ML-r2SCAN+D3 gives amorphous As₀.₃₅Sb₀.₂Te₀.₁₇S₀.₂₈ (remark: a learned potential made the glass) a formation energy of -0.02 eV atom⁻¹.
ML-r2SCAN+D3 gives amorphous Ga₀.₁Ge₀.₁₆S₀.₇₄ (remark: a learned potential made the glass) a formation energy of -0.24 eV atom⁻¹.
ML-r2SCAN+D3 predicts that amorphous As₀.₁₈Se₀.₃₁S₀.₅₁ (remark: a learned potential made the glass) has a formation energy of 0.04 eV atom⁻¹.
ML-r2SCAN+D3 gives amorphous Ge₀.₄₃Sb₀.₁Te₀.₄₇ (remark: a learned potential made the glass) a formation energy of 0.06 eV atom⁻¹.
ML-DFT-r2SCAN predicts that amorphous Al₀.₃₈Si₀.₃₂La₀.₁₇Ta₀.₁₃O₁.₇₉ (remark: a learned potential made the glass) has a formation energy of -3.15 eV atom⁻¹.
ML-r2SCAN+D3 gives amorphous Ge₀.₂₈As₀.₀₉Se₀.₆₃ (remark: a learned potential made the glass) a formation energy of -0.14 eV atom⁻¹.
ML-DFT-r2SCAN gives amorphous Ta58Sb29Sc13 oxide (remark: a learned potential made the glass) a formation energy of -2.68 eV atom⁻¹.
ML-DFT-r2SCAN predicts that amorphous Al₀.₆Si₀.₂₆Y₀.₁₄O₁.₆₃ (remark: a learned potential made the glass) has a formation energy of -3.17 eV atom⁻¹.